## orthorhombic V₂B₃(010) grown on orthorhombic YGe₃(001)
ML-r²SCAN+rVV10 results
remark: this method failed a lab check
ideal work of separation (W_sep): 3.42 J/m²

## hexagonal HfB₂(10-11) grown on rhombohedral RbNdS₂(0001)
ML-r²SCAN+rVV10 results
remark: this method failed a lab check
ideal work of separation (W_sep): 0.31 J/m²

## tetragonal Ta₂Ni(211) grown on tetragonal ZnAl₂Se₄(100)
ML-r²SCAN+rVV10 results
remark: this method failed a lab check
ideal work of separation (W_sep): 2.05 J/m²

## tetragonal Pt₂Si(112) grown on orthorhombic SiS₂(010)
ML-r²SCAN+rVV10 results
remark: this method failed a lab check
ideal work of separation (W_sep): 0.33 J/m²

## hexagonal WN(10-10) grown on trigonal BeF₂(10-11)
ML-r²SCAN+rVV10 results
remark: this method failed a lab check
ideal work of separation (W_sep): 0.63 J/m²

## hexagonal Ti₂AlN(0001) grown on tetragonal OsAl₂(001)
ML-r²SCAN+rVV10 results
remark: this method failed a lab check
ideal work of separation (W_sep): 3.84 J/m²

## orthorhombic InGaN₂(110) [wurtzite (10-10)] grown on orthorhombic LaFeO₃(100)
ML-r²SCAN+rVV10 results
remark: this method failed a lab check
ideal work of separation (W_sep): 1.91 J/m²

## tetragonal TaP(101) grown on cubic CeO₂(110)
ML-r²SCAN+rVV10 results
remark: this method failed a lab check
ideal work of separation (W_sep): 2.14 J/m²

## tetragonal TiAl(001) grown on hexagonal WSe₂(0001)
ML-r²SCAN+rVV10 results
remark: this method failed a lab check
ideal work of separation (W_sep): 1.65 J/m²

## cubic Nb(100) grown on tetragonal Ba₂HfS₄(001)
ML-r²SCAN+rVV10 results
remark: this method failed a lab check
ideal work of separation (W_sep): 1.40 J/m²

## orthorhombic Nb₂C(100) grown on orthorhombic Cu₂HgSiSe₄(110)
ML-r²SCAN+rVV10 results
remark: this method failed a lab check
ideal work of separation (W_sep): 2.53 J/m²

## rhombohedral PrAlO₃(01-12) grown on cubic Ag(110)
ML-r²SCAN+rVV10 results
remark: this method failed a lab check
ideal work of separation (W_sep): 1.29 J/m²

## Pm-3m ScF3(110) on R-3m Sb2Te3(0001)
ML-r²SCAN+rVV10 results
remark: this method failed a lab check
ideal work of separation (W_sep): 0.13 J/m²

## rhombohedral Sb(0001) grown on cubic Co(100)
ML-r²SCAN+rVV10 results
remark: this method failed a lab check
ideal work of separation (W_sep): 1.89 J/m²

## cubic Mo₃Al₂C(100) grown on orthorhombic LaBO₃(101)
ML-r²SCAN+rVV10 results
remark: this method failed a lab check
ideal work of separation (W_sep): 1.46 J/m²

## orthorhombic Cu₂MgSiSe₄(010) grown on cubic Si(111), lattice match 3
ML-r²SCAN+rVV10 results
remark: this method failed a lab check
ideal work of separation (W_sep): 1.31 J/m²

## P4/mmm TiAl(001) on Fd-3m LiGa(111)
ML-r²SCAN+rVV10 results
remark: this method failed a lab check
ideal work of separation (W_sep): 2.46 J/m²

## cubic ZnGa₂O₄(110) grown on hexagonal MoTe₂(0001)
ML-r²SCAN+rVV10 results
remark: this method failed a lab check
ideal work of separation (W_sep): 0.39 J/m²

## cubic TmAu(111) grown on monoclinic NbAs₂(10-1), lattice match 3
ML-r²SCAN+rVV10 results
remark: this method failed a lab check
ideal work of separation (W_sep): 2.46 J/m²

## hexagonal Ta₂GaC(0001) grown on monoclinic In₂Si₂O₇(110)
ML-r²SCAN+rVV10 results
remark: this method failed a lab check
ideal work of separation (W_sep): 2.91 J/m²

## cubic SnTe(100) grown on cubic Ni₃Ge(100)
ML-r²SCAN+rVV10 results
remark: this method failed a lab check
ideal work of separation (W_sep): 2.64 J/m²

## hexagonal GaN(11-20) grown on cubic K₂Pt(110)
ML-r²SCAN+rVV10 results
remark: this method failed a lab check
ideal work of separation (W_sep): 1.05 J/m²

## monoclinic ZrTe₃(001) grown on rhombohedral Bi₂Te₃(0001)
ML-r²SCAN+rVV10 results
remark: this method failed a lab check
ideal work of separation (W_sep): 0.30 J/m²

## TiSi₂(010) [Cmcm] grown on cubic LaAlO₃(110)
ML-r²SCAN+rVV10 results
remark: this method failed a lab check
ideal work of separation (W_sep): 1.81 J/m²

## Pm-3m Cu3Au(110) on P63/mmc Os(10-10), fit 4
ML-r²SCAN+rVV10 results
remark: this method failed a lab check
ideal work of separation (W_sep): 4.17 J/m²

## monoclinic ZrS₃(001) grown on rhombohedral CdCl₂(0001)
ML-r²SCAN+rVV10 results
remark: this method failed a lab check
ideal work of separation (W_sep): 0.24 J/m²

## rhombohedral MoS₂(0001) grown on orthorhombic InPO₄(010)
ML-r²SCAN+rVV10 results
remark: this method failed a lab check
ideal work of separation (W_sep): 0.23 J/m²

## cubic Cr(110) grown on trigonal Ge₂Sb₂Te₅(0001)
ML-r²SCAN+rVV10 results
remark: this method failed a lab check
ideal work of separation (W_sep): 1.78 J/m²

## hexagonal TaSi₂(0001) grown on monoclinic HfO₂(10-1)
ML-r²SCAN+rVV10 results
remark: this method failed a lab check
ideal work of separation (W_sep): 1.67 J/m²

## orthorhombic TiSi(001) grown on cubic In₂O₃(100)
ML-r²SCAN+rVV10 results
remark: this method failed a lab check
ideal work of separation (W_sep): 2.47 J/m²

## rhombohedral LaCuO₃(10-14) grown on hexagonal WC(10-10)
ML-r²SCAN+rVV10 results
remark: this method failed a lab check
ideal work of separation (W_sep): 2.85 J/m²

## Fd-3m MgAl2O4(100) on P-3m1 La2O3(01-11), fit 4
ML-r²SCAN+rVV10 results
remark: this method failed a lab check
ideal work of separation (W_sep): 2.17 J/m²